Surrogate-model predictions

Crystal	Method	Remark	Interfacial work of separation [J/m²]
I41/amd Sn(110)/Fm-3m SrCl2(110)	ML-estimated r2SCAN+rVV10	this method failed a lab check: work of separation	0.29
Pm-3m KZnF3(100)/P-4m2 InGaSb2(001) [zincblende (100)]	ML-estimated r2SCAN+rVV10	-	0.61